# Estimates from a network trained on simulations for possibly hypothetical materials (not calculations)

Calculations on R-3m BaSiF6(11-20) on F-43m GaSb(110) with ML-r2SCAN+rVV10 (remark: this method failed a lab check) yield a separation work of 0.23 J/m2.
Calculations on Ir(001) in contact with olivine-type BeAl2O4(101) with ML-r2SCAN+rVV10 with HSE06 band edges yield an electron barrier height of 4.94 eV.
With ML-r2SCAN+rVV10, we obtain for the (211) surface of K6BaI8 (Fm-3m) an E_vac − E_VBM of 5.57 eV.
With ML-DFT (r2SCAN), we obtain for triclinic Sn3Ge3Se6S2 (P-1, #2) an estimated electronic band gap of 1.24 eV.
With ML-hybrid DFT (HSE06), we obtain for the (01-1) facet of triclinic Al4Hg3H6C3O6 (P-1, #2) (from the bulk band edges) an E_vac − E_VBM of 6.33 eV.
With an ML model of a dielectric-dependent hybrid + SOC, we obtain for the NaTa0.25Sb0.75O3/Ba0.5Ca0.5TiO3 heterojunction, strained to PbTi0.5Ge0.5O3 (001) (remark: this method failed a lab check) a valence band offset of NaTa0.25Sb0.75O3 with respect to Ba0.5Ca0.5TiO3 of -0.95 eV.
Calculations on orthorhombic GeTaO4 (Cmcm, #63) with ML-HSEsol yield a ΔE_f of -2.31 eV atom⁻¹.
With ML-r2SCAN on a learned potential's paths, we obtain for barium vacancy hopping in orthorhombic barium carbonate (Pnma, #62) (ion charge: 2, path: the easiest) a migration barrier E_m of 1.09 eV.
Calculations on the SiGe(001)–Pt interface with ML-r2SCAN with HSE06 band edges (remark: this method failed a lab check) yield an electron barrier height of 0.82 eV.
Calculations on tetragonal ZnBeP4 (P4_3, #78) (temperature: 300) with ML-DFT (r2SCAN) yield a mean κ_lat at 300 K with no phonon–isotope scattering (r2SCAN phonon BTE) of 26.6 W/m-K.
Calculations on rhombohedral Fe2Li2OS2F2 (R3m, #160) with ML-hybrid DFT (HSE06) yield an estimated electronic band gap of 1.55 eV.
Calculations on silicon magnesium oxide glass (Si0.81Mg0.19O1.81) with ML-hybrid DFT (HSE06) (remark: a learned potential made the glass) yield an estimated gap with tail states of 5.69 eV.